Neural-network predictions for known or invented materials (not first-principles results)

tetragonal NH<sub>4</sub>KI<sub>2</sub> in No. 141, V<sub>K</sub>, in the growth that favours it most by ML-r2SCAN with HSE06 band edges (remark: further charges may be stable) => formation energy with Fermi level at valence band top (charge +2) 0.96 eV
triclinic Ge<sub>3</sub>W<sub>4</sub>Se<sub>3</sub>S<sub>8</sub> in No. 2 by ML-r²SCAN => Young's modulus 60 GPa
orthorhombic intermetallic Cu<sub>5</sub>In in No. 65 by ML-r²SCAN => interband ε2 (3 eV) 9.8
tetragonal intermetallic Mg<sub>5</sub>CuGa<sub>4</sub> in No. 123 by ML-r²SCAN => interband ε2 (1 eV) 33.5
Hf6GeBi2As in Fm-3m by ML-r2SCAN+rVV10 => interband ε2 (0.5 eV) 48
AlPdGe in F-43m by ML-r²SCAN => absorption of a small sphere in water (700 to 1350 nm) 5.87 μm²/μm³
trigonal Ti<sub>3</sub>Te<sub>4</sub>Se<sub>2</sub> in No. 156 by ML-r2SCAN+rVV10 => elastic constant (C13) 10 GPa
DyCu2Ge2 in P21/c by ML-r²SCAN => elastic constant (C11) 173 GPa
tetragonal intermetallic NiAuZr<sub>4</sub> in No. 123 by ML-r²SCAN => rms Fermi velocity 4.09 ×10⁵ m/s
rhombohedral mercury magnesium sulfide (HgMg<sub>4</sub>S<sub>5</sub>) in No. 160 by ML-r2SCAN+rVV10 and r2SCAN => largest longitudinal g 106 mV m/N
cubic magnesium tantalum oxide (MgTa<sub>2</sub>O<sub>6</sub>) in No. 200, (2 2 1)-oriented surface by ML-r²SCAN => filled surface states above valence top 0.329 eV
LaPdAgRu in R3m by ML-r²SCAN => wavelength (dip in reflectance) 505 nm